Surrogate-model predictions

I4/mmm Pa(110) on Pm-3m SrMg(111) by ML-predicted r2SCAN+rVV10 => work of interfacial separation 1.91 J/m²
R-3m Bi$_4$Se$_3$ (0001)/P6$_3$/mmc Sc$_2$O$_2$S (0001) interface by ML-predicted r2SCAN+rVV10 (remark: this method failed a lab check: work of separation) => work of interfacial separation 0.29 J/m²
P4bm Ba$_2$TiSi$_2$O$_8$ (110)/Pmc2$_1$ AlInN$_2$ (100) [wurtzite (11-20)] interface by ML-predicted r2SCAN+rVV10 => work of interfacial separation 1.74 J/m²
P-4m2 AlInP$_2$ (001) [zincblende (100)]/Pbca ZnSb (100) interface by ML-predicted r2SCAN+rVV10 => work of interfacial separation 1.07 J/m²